Surrogate-model predictions

InGaZnO4 (space group P2/m), Lu on Zn's site next to N on O's site, an ordered alloy | ML-estimated DFT-HSE06 (remark: shallow levels aren't counted) | charge-state transition level (1+/0) referenced to the VBM: 1.43 eV
monoclinic HfO2 (space group No. 14), complex of In at the Hf position and La at the Hf position | ML-predicted DFT-HSE06 | Eb for (In_Hf–La_Hf)¹⁺ formed from In_Hf¹⁺ + La_Hf⁰ (positive means attraction): 1.25 eV
FOY (space group No. 166), S_i migration, rhombohedral, net charge 0 | surrogate DFT-HSE06 | migration barrier: 1.08 eV
rutile SnO2 (space group P42/mnm), interstitial Be next to interstitial Na | ML-estimated DFT-HSE06 (remark: shallow levels aren't counted) | charge-state transition level (3+/1+) referenced to the VBM: 2.7 eV
c-In2O3, complex of N at the O position and Ta at the In position | ML-estimated DFT-HSE06 (remark: shallow levels aren't counted) | charge-state transition level (3+/1+) under the CBM: 1.66 eV
wurtzite AlN, complex of a Be interstitial and a native N interstitial | ML-predicted DFT-HSE06 | Eb for neutral pair from neutral constituents (positive means attraction): 2.74 eV
c-Si, complex of a substitutional Sb impurity and a Na interstitial | surrogate DFT-HSE06 | Eb for (Sb_Si–Na_i)²⁺ formed from Sb_Si¹⁺ + Na_i¹⁺ (positive means attraction): -0.39 eV
monoclinic O2Zr, complex of C at the O position and a Co interstitial | ML-estimated DFT-HSE06 | Eb for (C_O–Co_i)²⁺ formed from C_O¹⁺ + Co_i¹⁺ (positive means attraction): 1.11 eV
HfO4Si (space group No. 141), Sr_i migration, zircon-type, doubly positive | ML-predicted DFT-HSE06 | migration barrier: 0.77 eV
O2Ti (space group No. 136), Ga_i migration, rutile, singly positive | ML-DFT-r2SCAN | migration barrier: 0.89 eV
cubic O3Y2, complex of N at the O position and Ti at the Y position | surrogate DFT-HSE06 | Eb for neutral pair from neutral constituents (positive means attraction): 2.32 eV
SeZn (space group No. 216), vacancy-mediated P diffusion on the Se sublattice, zinc-blende, singly negative | estimated DFT-HSE06 | migration barrier: 2.33 eV
4H-CSi (space group No. 186), complex of As at the Si position and Ga at the C position | ML-estimated DFT-HSE06 (remark: shallow levels aren't counted) | charge-state transition level (2+/1+) referenced to the VBM: 0.12 eV
zinc blende InP, complex of F at the P position and O at the P position | ML-DFT-HSE06 | Eb for (F_P–O_P)³⁺ formed from F_P²⁺ + O_P¹⁺ (positive means attraction): -0.13 eV
O4SiZr (space group No. 141), complex of Sn at the Zr position and a N interstitial | estimated DFT-HSE06 (remark: shallow levels aren't counted) | charge-state transition level (2-/3-) referenced to the VBM: 5.66 eV
Al2O3 (space group No. 12), F_i migration, θ-phase, singly positive | estimated DFT-HSE06 | migration barrier: 1.76 eV